Approximate values from a learned model for known or invented materials (not first-principles results):

With ML-r2SCAN+rVV10, we obtain for the Pd(111)/single-layer Bi2Se3 junction a unrelaxed work of separation of 1.6 J/m².
With ML-r2SCAN+rVV10, we obtain for the PdBi2/single-layer BiOBr junction a unrelaxed work of separation of 0.3 J/m².
Calculations on the Ag(111)/single-layer WSe2 junction with ML-r2SCAN+rVV10 yield a unrelaxed work of separation of 0.6 J/m².
Calculations on monolayer BiOI on Tl(0001) with ML-r2SCAN+rVV10 yield a unrelaxed work of separation of 0.4 J/m².
With ML-r2SCAN+rVV10, we obtain for the Ru(10-11)/single-layer arsenene junction a unrelaxed work of separation of 2.9 J/m².
With ML-r2SCAN+rVV10, we obtain for the TaC(100)/single-layer SnS junction a unrelaxed work of separation of 0.8 J/m².
Calculations on the PdTe2/single-layer GeS junction with ML-r2SCAN+rVV10 yield a unrelaxed work of separation of 0.3 J/m².
Calculations on the Au(110)/single-layer MoTe2 junction with ML-r2SCAN+rVV10 yield a unrelaxed work of separation of 0.9 J/m².
Calculations on the Au(110)/single-layer HfSe2 junction with ML-r2SCAN+rVV10 yield a unrelaxed work of separation of 0.7 J/m².
Calculations on the NiSi2(110)/single-layer HfS2 junction with ML-r2SCAN+rVV10 yield a unrelaxed work of separation of 0.4 J/m².
With ML-r2SCAN+rVV10, we obtain for the HfN(100)/single-layer Sb2Te3 junction a unrelaxed work of separation of 1.6 J/m².
Calculations on the Ag(100)/single-layer SnSe2 junction with ML-r2SCAN+rVV10 yield a unrelaxed work of separation of 1.1 J/m².
Calculations on monolayer PtTe2 on V(110) with ML-r2SCAN+rVV10 yield a unrelaxed work of separation of 2.2 J/m².
Calculations on the Cu(111)/single-layer MoSi2N4 junction with ML-r2SCAN+rVV10 yield a unrelaxed work of separation of 0.4 J/m².
Calculations on the IrO2(110)/single-layer MoSe2 junction with ML-r2SCAN+rVV10 yield a unrelaxed work of separation of 0.5 J/m².
Calculations on the Y(0001)/single-layer Bi2Te3 junction with ML-r2SCAN+rVV10 yield a unrelaxed work of separation of 3.5 J/m².
Calculations on monolayer TiS3 on Al(110) with ML-r2SCAN+rVV10 yield a unrelaxed work of separation of 2.1 J/m².
Calculations on monolayer GeS on Ta(111) with ML-r2SCAN+rVV10 yield a unrelaxed work of separation of 5.9 J/m².
Calculations on monolayer BiOCl on TaC(100) with ML-r2SCAN+rVV10 yield a unrelaxed work of separation of 0.5 J/m².
Calculations on the RuO2(110)/single-layer MoSe2 junction with ML-r2SCAN+rVV10 yield a unrelaxed work of separation of 0.4 J/m².
With ML-r2SCAN+rVV10, we obtain for the Ni(111)/single-layer HfS2 junction a unrelaxed work of separation of 1.3 J/m².
With ML-r2SCAN+rVV10, we obtain for the ZrN(100)/single-layer PdS2 junction a unrelaxed work of separation of 2.8 J/m².
With ML-r2SCAN+rVV10, we obtain for the RuO2(110)/single-layer α-In2Se3 (tetrahedral In down) junction a unrelaxed work of separation of 0.4 J/m².
Calculations on the Ru(10-11)/single-layer InSe junction with ML-r2SCAN+rVV10 yield a unrelaxed work of separation of 3.6 J/m².